At the ML-r2SCAN level, ScKSeS (space group #156) shows a predicted volume deformation potential of the minimum direct band gap of 0.56 eV.